Rough figures, taken from calculations and perturbed at random

Q: What does approximate HSE06 give for B on Ga's site next to Cu on Ga's site in zinc-blende GaAs?
A: The binding energy (positive if they attract) (B_Ga(0) + Cu_Ga(0) → B_Ga–Cu_Ga(0)) is 0.25 eV.

Q: What does approximate HSE06 give for the first-neighbour pair formed by substitutional Ge on the La site and a single Y atom replacing La in hexagonal La2O3 (P-3m1) (remark: Ge_La–Y_La(-1) has rearranged away from the named sites; the host may rearrange around Ge_La–Y_La(-1))?
A: The fixed-charge binding energy for Ge_La(-1) + Y_La(0) → Ge_La–Y_La(-1) is 0.63 eV.

Task: estimate the approximate HSE06 result for Al at a site normally held by Ge next to one N atom in place of a host O atom in rutile GeO2.
Answer: binding energy of the complex formed via Al_Ge(-1) + N_O(-1) → Al_Ge–N_O(-2) -1.3 eV

Q: What does approximate HSE06 give for a H_i interstitial beside substitutional Ga on the Zn sublattice in wurtzite ZnO?
A: The charge-neutral pair binding energy is -0.72 eV.

Q: What does approximate HSE06 give for a complex of Cl at a site normally held by O and substitutional Cl on the O site at nearest-neighbour separation in Cu2O (Pn-3m) (remark: the host may rearrange around Cl_O(-1))?
A: The pair binding energy at total charge -1 is 1.63 eV.

Task: estimate the approximate HSE06 result for the Sn monovacancy with an interstitial H atom as its nearest neighbour in rutile SnO2 (P42/mnm) (remark: the host may rearrange around v_Sn–H_i(0); v_Sn–H_i can rearrange into a lower defect; v_Sn(0) can rearrange into a lower defect; the host may rearrange around v_Sn(0); v_Sn can rearrange into a lower defect).
Answer: binding energy, neutral complex from neutral partners 3.3 eV

Task: estimate the approximate HSE06 result for the B-on-Si substitution and one N atom in place of a host O atom on neighbouring sites in alpha-quartz SiO2 (P3221).
Answer: fixed-charge binding energy for B_Si(0) + N_O(+1) → B_Si–N_O(+1) 3.16 eV

Q: What does approximate HSE06 give for one Mg atom in place of a host Si atom paired with substitutional Mg on the Si site at nearest-neighbour distance in β-Si3N4 (remark: Mg_Si–Mg_Si(-4) may not be converged)?
A: The binding energy (positive if they attract) (Fermi level at the conduction band's bottom) is -2.53 eV.

Task: estimate the approximate HSE06 result for a nearest-neighbor pair of N substituting for O and La substituting for Hf in monoclinic HfO2 (remark: La_Hf–N_O(0) has rearranged away from the named sites; the host may rearrange around La_Hf–N_O(0)).
Answer: binding energy with pair and constituents neutral 1.58 eV

Q: What does approximate HSE06 give for the 1NN complex of the C monovacancy with a single S atom replacing C in 4H-SiC?
A: The binding energy (positive if they attract) (between neutral defects) is 2.72 eV.

Q: What does approximate HSE06 give for the nearest-neighbour pair of Al on the Ge sublattice and a single Al atom replacing Ge in germanium?
A: The binding energy (positive if they attract) (Al_Ge(-1) + Al_Ge(-1) + h⁺ → Al_Ge–Al_Ge(-1)) is -0.58 eV.

Task: estimate the approximate HSE06 result for C on N's site next to Sn on Ga's site in wurtzite GaN.
Answer: binding energy (positive if they attract) (Fermi level at the conduction band's bottom) 0.64 eV

Task: estimate the approximate HSE06 result for the nearest-neighbour configuration of a vacant Te site and Cl on the Te sublattice in zinc-blende CdTe.
Answer: pair binding energy for a Fermi level at the valence band's top -0.36 eV

Task: estimate the approximate HSE06 result for Na in place of one Sn atom beside Ga on the Sn site in romarchite (SnO).
Answer: binding energy for all-neutral constituents -0.47 eV

Task: estimate the approximate HSE06 result for a Sn atom occupying a Ga site next to an O interstitial in InGaZnO4 (P2/m) (an ordered alloy).
Answer: binding energy (positive if they attract) (Sn_Ga(+1) + O_i(-2) → Sn_Ga–O_i(-1)) 1.62 eV

Q: What does approximate HSE06 give for a complex of N on the O site and Ti replacing a Mg atom in rock-salt MgO?
A: The binding energy (positive if they attract) (N_O(0) + Ti_Mg(+2) → N_O–Ti_Mg(+2)) is 0.03 eV.